| formula | symmetry | case | method | remark | result |
|---|---|---|---|---|---|
| Sc2S3 | Fddd, no. 70 | hydrogen replacing sulfur, in the growth that favours it most | ML-r2SCAN with HSE06 band edges | further charges may be stable | energy of defect formation with the Fermi level at the gap centre 0.80 eV |
| TiAlCo3Ir24Rh8 | C2/m, no. 12 | - | ML-r²SCAN | - | estimated bandgap energy 0.00 eV |
| Ag0.5K0.5NbO3/NaSb0.75Ta0.25O3 interface on BaSnO3(001) | - | - | an ML model of a dielectric-dependent hybrid+SOC | this method failed a lab check | VBO (K0.5Ag0.5NbO3 − NaTa0.25Sb0.75O3) 0.65 eV |
| Mg2GeO4 | Fd-3m, no. 227 | interstitial germanium | ML-r2SCAN with HSE06 band edges | further charges may be stable | donor level (+/0) above Ev 4.12 eV |
| SrGaAlTe4 | P4/nbm, no. 125 | silicon replacing gallium | ML-r2SCAN+rVV10 with HSE06 band edges | further charges may be stable | donor level (+/0) above Ev 1.50 eV |
| rosiaite-type PbSb2O6(10-11)/trigonal MgBe2N2(0001) heterointerface | - | - | ML-r2SCAN+rVV10 with HSE06 band edges | - | VBO (PbSb2O6 − MgBe2N2) -1.18 eV |
| Mn2Rh9Zn | P4/mmm, no. 123 | (110) face | ML-r²SCAN | - | work function Φ 4.56 eV |
| Pm-3m LaCd(100) on P2/c InTaO4(110) | - | - | ML-r2SCAN+rVV10 with HSE06 band edges | this method failed a lab check | n-type SBH 0.81 eV |
| Sr(H2PO4)2·H2O | P-1 | (010) surface, from the bulk band edges | ML-r2SCAN+rVV10 | - | ionization energy 7.76 eV |
| LiSrIrH6 | F-43m | Ge on H's site | ML-r2SCAN with HSE06 band edges | further charges may be stable | acceptor level (0/-) above Ev 2.95 eV |
| Ac2ScVO6 | P2_1/c, no. 14 | - | ML-r2SCAN+U+rVV10 | - | ΔEf -3.61 eV/atom |
| Mo(111)–1L WSSe (Se side down) interface | - | - | ML-r2SCAN+rVV10 with HSE06 band edges | this method failed a lab check | n-type SBH 0.75 eV |